Crystal  Space group  System  Theory  ΔE_f [eV]
monoclinic CuZnZrTe3  C2/m, #12  V_{Te} (q = 0), Te-rich conditions  ML-r2SCAN+rVV10  2.9
orthorhombic AcMnC2  Amm2, #38  V_{C} (q = 0), C-rich conditions  ML-r2SCAN meta-GGA  1.3